Surrogate-model predictions

{"formula": "fcc Cu(110) with a trigonal IrGe4(0001) overlayer", "xc": "ML-r²SCAN+rVV10", "work of separation [J/m²]": 2.6}
{"formula": "Pt(001) in contact with TiC(001) (rock salt structure)", "xc": "ML-r²SCAN+rVV10", "remark": "this method has passed no lab check, and failed one on pairs that react", "work of separation [J/m²]": 3.4}